## Ag2MgSnSe4 (space group I-42m), (114) facet
an ML model of the study of adsorption in HSE06 (starting from r2SCAN+rVV10's structures) results
adsorption energy of CO by HSE06: -0.36 eV

## GaCo2Ge (space group Fm-3m), (110) surface
an ML model of the study of adsorption in HSE06+D4 (starting from r2SCAN's structures) results
adsorption energy of H2O by HSE06+D4: -0.54 eV

## Co5Mo3 (space group I4/mcm), (111) facet
ML-RPBE results
adsorption energy of O by RPBE: -1.11 eV

## Ti4GaSbN2 (space group P-6m2), (30-31) facet
an ML model of the study of adsorption in HSE06 (starting from r2SCAN's structures) results
adsorption energy of N by HSE06: -1.42 eV

## V6Ga2C (space group P4/mmm), (001) facet
an ML model of the study of adsorption in HSE06+D4 (starting from r2SCAN's structures) results
adsorption energy of H by HSE06+D4: -1.07 eV

## Pt3Se2 (space group R32), (10-11) facet
an ML model of the study of adsorption in HSE06 (starting from r2SCAN's structures) results
adsorption energy of CO by HSE06: -1.30 eV

## La12Fe6Zn (space group Im-3), (211) facet
ML-RPBE results
adsorption energy of H by RPBE: -0.69 eV

## BaLa2O4 (space group R-3m), (11-26) facet
ML-RPBE results
adsorption energy of H by RPBE: 0.49 eV